Surrogate-model predictions

Compound & Theory & Interfacial work of separation [J m-2] \\
\hline
film of rock-salt ThSe(100) on orthorhombic Cr3C2(101) & ML-r2SCAN+rVV10 & 3.1 \\